β-Al1.25In0.5Ga0.25O3/β-AlIn0.25Ga0.75O3 on β-Al0.5Ga1.5O3(010) by an ML model of a dielectric-dependent hybrid + SOC (remark: this method failed a lab check) -> barrier height for holes going from β-Al1.25In0.5Ga0.25O3 to β-AlIn0.25Ga0.75O3 0.0 eV
CaZrO3–NaSbO3 heterointerface on a (001) KTaO3 substrate by an ML model of a dielectric-dependent hybrid + SOC (remark: this method failed a lab check) -> barrier height for holes going from CaZrO3 to NaSbO3 0.2 eV
Ca0.5Pb0.5HfO3–LaScO3 heterointerface on a (001) Ca0.5Pb0.5Zr0.5Sn0.5O3 substrate by an ML model of a dielectric-dependent hybrid + SOC (remark: this method failed a lab check) -> barrier height for holes going from Ca0.5Pb0.5HfO3 to LaScO3 1.0 eV
KNb0.75Sb0.25O3–BaZrO3 heterointerface on a (001) Ba0.5Pb0.5Sn0.5Ti0.5O3 substrate by an ML model of a dielectric-dependent hybrid + SOC (remark: this method failed a lab check) -> barrier height for holes going from KNb0.75Sb0.25O3 to BaZrO3 0.2 eV
BaGeO3/BiScO3 on KTa0.5Nb0.5O3(001) by an ML model of a dielectric-dependent hybrid + SOC (remark: this method failed a lab check) -> barrier height for holes going from BaGeO3 to BiScO3 -0.8 eV
β-(In0.25Ga0.75)2O3–β-Al0.75In0.5Ga0.75O3 heterointerface on a (001) β-AlGaO3 substrate by an ML model of a dielectric-dependent hybrid + SOC (remark: this method failed a lab check) -> barrier height for holes going from β-In0.5Ga1.5O3 to β-Al0.75In0.5Ga0.75O3 0.0 eV
SrHfO3–PbHfO3 heterointerface on a (001) LaScO3 substrate by an ML model of a dielectric-dependent hybrid + SOC (remark: this method failed a lab check) -> barrier height for holes going from SrHfO3 to PbHfO3 -1.3 eV
BaTiO3–Sr0.5Ca0.5Zr0.75Ti0.25O3 heterointerface on a (001) Ba0.5Ca0.5Sn0.75Ti0.25O3 substrate by an ML model of a dielectric-dependent hybrid + SOC (remark: this method failed a lab check) -> barrier height for holes going from BaTiO3 to Sr0.5Ca0.5Zr0.75Ti0.25O3 0.7 eV
LaAl0.75Lu0.25O3/NaTaO3 on K0.5Ag0.5NbO3(001) by an ML model of a dielectric-dependent hybrid + SOC (remark: this method failed a lab check) -> barrier height for holes going from LaAl0.75Lu0.25O3 to NaTaO3 0.3 eV
β-Al0.75In0.25GaO3–β-Al0.5In0.5GaO3 heterointerface on a (010) β-Al0.5In0.5GaO3 substrate by an ML model of a dielectric-dependent hybrid + SOC (remark: this method failed a lab check) -> barrier height for holes going from β-Al0.75In0.25GaO3 to β-Al0.5In0.5GaO3 -0.1 eV
KTa0.5Nb0.5O3–NaSbO3 heterointerface on a (001) PrScO3 substrate by an ML model of a dielectric-dependent hybrid + SOC (remark: this method failed a lab check) -> barrier height for holes going from KTa0.5Nb0.5O3 to NaSbO3 0.5 eV
β-(Al0.75In0.25)2O3–β-Al0.75In0.25GaO3 heterointerface on a (−201) β-Al0.75Ga1.25O3 substrate by an ML model of a dielectric-dependent hybrid + SOC (remark: this method failed a lab check) -> barrier height for holes going from β-Al1.5In0.5O3 to β-Al0.75In0.25GaO3 -0.1 eV
SrHf0.5Sn0.5O3–PbHfO3 heterointerface on a (001) PbZr0.25Ti0.75O3 substrate by an ML model of a dielectric-dependent hybrid + SOC (remark: this method failed a lab check) -> barrier height for holes going from SrHf0.5Sn0.5O3 to PbHfO3 -1.5 eV
SrSn0.75Ti0.25O3–LaScO3 heterointerface on a (001) KTa0.5Sb0.5O3 substrate by an ML model of a dielectric-dependent hybrid + SOC (remark: this method failed a lab check) -> barrier height for holes going from SrSn0.75Ti0.25O3 to LaScO3 -0.4 eV
NaSbO3–CaTiO3 heterointerface on a (001) LaAlO3 substrate by an ML model of a dielectric-dependent hybrid + SOC (remark: this method failed a lab check) -> barrier height for holes going from NaSbO3 to CaTiO3 -1.1 eV
AgSbO3–CaGeO3 heterointerface on a (001) LSAT substrate by an ML model of a dielectric-dependent hybrid + SOC (remark: this method failed a lab check) -> barrier height for holes going from AgSbO3 to CaGeO3 1.0 eV
KNbO3–Sr0.5Pb0.5TiO3 heterointerface on a (001) LaScO3 substrate by an ML model of a dielectric-dependent hybrid + SOC (remark: this method failed a lab check) -> barrier height for holes going from KNbO3 to Sr0.5Pb0.5TiO3 -0.6 eV
β-(In0.25Ga0.75)2O3–β-Ga2O3 heterointerface on a (010) β-Al2O3 substrate by an ML model of a dielectric-dependent hybrid + SOC (remark: this method failed a lab check) -> barrier height for holes going from β-In0.5Ga1.5O3 to β-Ga2O3 0.1 eV
BaHf0.75Ti0.25O3–NaSbO3 heterointerface on a (001) SrGeO3 substrate by an ML model of a dielectric-dependent hybrid + SOC (remark: this method failed a lab check) -> barrier height for holes going from BaHf0.75Ti0.25O3 to NaSbO3 0.9 eV
β-AlIn0.25Ga0.75O3–β-AlIn0.5Ga0.5O3 heterointerface on a (−201) β-Al0.75In0.5Ga0.75O3 substrate by an ML model of a dielectric-dependent hybrid + SOC (remark: this method failed a lab check) -> barrier height for holes going from β-AlIn0.25Ga0.75O3 to β-AlIn0.5Ga0.5O3 -0.2 eV
β-Al1.25In0.5Ga0.25O3–β-(Al0.25Ga0.75)2O3 heterointerface on a (−201) β-Al1.25Ga0.75O3 substrate by an ML model of a dielectric-dependent hybrid + SOC (remark: this method failed a lab check) -> barrier height for holes going from β-Al1.25In0.5Ga0.25O3 to β-Al0.5Ga1.5O3 0.2 eV
β-Al0.25In0.5Ga1.25O3–β-(Al0.125Ga0.875)2O3 heterointerface on a (−201) β-Al0.25Ga1.75O3 substrate by an ML model of a dielectric-dependent hybrid + SOC (remark: this method failed a lab check) -> barrier height for holes going from β-Al0.25In0.5Ga1.25O3 to β-Al0.25Ga1.75O3 0.4 eV
β-Al0.75In0.25GaO3–β-AlGaO3 heterointerface on a (001) β-Al0.5Ga1.5O3 substrate by an ML model of a dielectric-dependent hybrid + SOC (remark: this method failed a lab check) -> barrier height for holes going from β-Al0.75In0.25GaO3 to β-AlGaO3 0.1 eV
PbTiO3/AgSbO3 on LaAlO3(001) by an ML model of a dielectric-dependent hybrid + SOC (remark: this method failed a lab check) -> barrier height for holes going from PbTiO3 to AgSbO3 0.6 eV